crystal  space group  method  result
Cd2Sn3Bi5I25  P-1  ML-r²SCAN+rVV10  hole mass 2.3 m_e
La(CO3)F  P-62c  ML-r²SCAN  hole mass 2.8 m_e
thallium lithium plutonium sulfide (Tl3LiPu2S6)  C2/m  ML-r²SCAN+rVV10  hole mass 1.2 m_e
BaCaAg2Te2I2  P-6m2  ML-r²SCAN+rVV10  hole mass 0.7 m_e
manganese niobium oxide (Mn2Nb2O7)  P2_1/c  ML-r²SCAN+U  hole mass 8 m_e
CaSb2O6  P63/mcm  ML-r²SCAN  hole mass 4 m_e
K2Lu2B2TeO10  P2_1/c  ML-r²SCAN  hole mass 15 m_e
Y2SiCl2  P-3m1  ML-r²SCAN+rVV10  hole mass 1.2 m_e
silver aluminum chloride (AgAlCl4)  I-4  ML-r²SCAN+rVV10  hole mass 7 m_e
Fr2K2OCl2  I4/mmm  ML-r²SCAN+rVV10  hole mass 1.7 m_e
Ca4As2S  I-42d  ML-HSE06 with spin-orbit coupling where it matters, averaged at 300 K, over all directions  mean hole mass in HSE06 0.6 mₑ
cadmium scandium niobium oxide (Cd2ScNbO6)  P2_1/c  ML-r²SCAN  hole mass 3 m_e
zinc palladium lead fluoride (ZnPd7Pb8F32)  P-42m  ML-r²SCAN  hole mass 11 m_e
Rb2GeIrO4  C2/c  ML-r²SCAN+U  hole mass 8 m_e
aluminum hafnium sulfide (Al4HfS8)  P1  ML-r²SCAN  hole mass 1.7 m_e
francium potassium indium fluoride (Fr2KInF6)  Fm-3m  ML-r²SCAN  hole mass 9 m_e
cadmium manganese telluride (Cd4MnTe5)  I-4  ML-r²SCAN  hole mass 0.8 m_e
sodium tin phosphide (Na5SnP3)  P2_1/c  ML-r²SCAN  hole mass 1.4 m_e
SrCaTbBiO6  P-1  ML-r²SCAN+rVV10  hole mass 4 m_e
sodium tin fluoride (Na2SnF6)  P4_2/mnm  ML-r²SCAN  hole mass 9 m_e
C13H13N3OSe  P2_1  ML-r²SCAN+rVV10  hole mass 8 m_e
samarium bismuth oxide (SmBiO4)  P2_1/c  ML-r²SCAN+rVV10  hole mass 5 m_e
RaLi2SiS4  I222  ML-r²SCAN  hole mass 1.2 m_e
Cs2ScInBr6  R-3  ML-r²SCAN+rVV10  hole mass 0.9 m_e